ML estimates (not simulated directly).

[ML-DFT-r2SCAN] ThMg2IrF12 [C222]: ε∞ (r2SCAN) = 2.4
[ML-r²SCANh] K2HgGeSe4 [#121]: high-frequency relative permittivity = 5.4
[ML-DFT-HSE06] ScGaSnO4 [#2]: high-frequency relative permittivity = 4.5
[ML-r²SCAN and r²SCAN+rVV10] ordered Ba0.5Sr1.5Tl4Sn5Te9 [#2]: high-frequency relative permittivity = 17
[ML-DFT-HSE06] Ba3PoTe2S3 [#4]: high-frequency relative permittivity = 7.2
[ML-PBEsol+U] AgFeO(SeO3) [R3m]: high-frequency relative permittivity = 5.9
[ML-r²SCAN+U and HSE06] Li2ScF5 [#15]: high-frequency relative permittivity = 2.0
[ML-DFT-r2SCAN] BaYO(BO3) [Pnma]: ε∞ (r2SCAN) = 3.4
[ML-DFT-r2SCAN] Cd(B5H3O2N2)(N3) [#14]: ε∞ (r2SCAN) = 3.3
[ML-DFT-HSE06] ordered Ba0.5Ca0.5La2O4 [#1]: high-frequency relative permittivity = 3.8
[ML-DFT-r2SCAN] AcGaO3 [#221]: high-frequency relative permittivity = 4.5
[ML-r²SCAN and HSE06] CsPa2Mn2H15 [#7]: high-frequency relative permittivity = 6.0
[ML-DFT-r2SCAN] V4As4S5O15 [P-1]: high-frequency relative permittivity = 4.5
[ML-DFT-r2SCAN] ordered Rb2Na3.5Li0.5Be2O5 [#136]: high-frequency relative permittivity = 2.7
[ML-DFT-HSE06] Ag2PbP2O7 [P-1]: high-frequency relative permittivity = 3.3
[ML-r²SCAN and r²SCAN+rVV10] LiAgF4 [#140]: high-frequency relative permittivity = 3.1
[ML-DFT-r2SCAN] YBi2I3 [#157]: ε∞ (r2SCAN) = 7.0
[ML-r²SCAN and HSE06] Ag2FeSiS4 [Pc]: high-frequency relative permittivity = 5.7
[ML-HSEsol] Mn2TeBr2 [#164]: high-frequency relative permittivity = 5.4
[ML-DFT-r2SCAN] RbTaN2 [#227]: high-frequency relative permittivity = 5.4
[ML-r²SCAN and r²SCAN+rVV10] Ca2B2Te5 [P-3m1]: high-frequency relative permittivity = 7.0
[ML-DFT-HSE06] Lu2Si4CN6 [#14]: high-frequency relative permittivity = 5.0
[ML-DFT-r2SCAN] TlCrNbO7 [#148]: ε∞ (r2SCAN) = 4.9
[ML-DFT-HSE06] ZnPd2Cl6 [#136]: high-frequency relative permittivity = 4.1